A fitted model's guesses for materials that may not exist:

With ML-HSE06, we obtain for Ga-site vanadium in Ga$_{3}$AgAs$_{2}$Se$_{2}$ (P-4m2) (remark: further charges may be stable) a charge-state transition level (+/0) referenced to the VBM of 0.0 eV.